Approximate values from a learned model for possibly hypothetical materials (not calculations):

Within ML-r²SCAN+U, the TaMnCuO6 (10-12) surface (space group P63/m) is found to have an IP of 7.1 eV.
Within an ML model of a dielectric-dependent hybrid with spin–orbit coupling, β-Al1.25In0.25Ga0.5O3/β-Al0.75In0.25GaO3 on β-Al1.25Ga0.75O3(010) (remark: this method failed a lab check) is found to have a valence band lineup (β-Al1.25In0.25Ga0.5O3 measured from β-Al0.75In0.25GaO3) of -0.2 eV.
the TiAlN2(001) [P4/mmm] [rock salt (100)]/LaMg(100) [Pm-3m] interface was studied in ML-r²SCAN+rVV10 (remark: this method failed a lab check), where its ideal work of separation equals 1.6 J/m2.
Within ML-DFT-r2SCAN, MgY8C4 (space group C2/m) is found to have a mean linear CTE at room temperature of 8 ppm/K.
the Ga3Cd/a-SiO2 interface was studied in ML-DFT-r2SCAN (remark: a learned potential made the glass; this method failed a lab check), where its effective work function equals 4.0 eV.
Within ML-DFT-r2SCAN, non-crystalline W–Cu–Al (53 at.% W, 35 at.% Cu and 12 at.% Al) (remark: a learned potential made the glass; the modulus is about 15% above a fully relaxed glass's) is found to have an elastic modulus (E) of 166 GPa.
Within ML-DFT-PBEsol, the WRu3 (100) surface (space group Fm-3m) is found to have a workfunction of 4.3 eV.
4H-SiC covered by a-Hf0.5Zr0.5O1.71N0.19 was studied in ML-r²SCAN with hybrid band edges (remark: a learned potential made the glass; this method failed a lab check), where its conduction-band offset ΔE_c (barrier for electrons) equals 0.3 eV.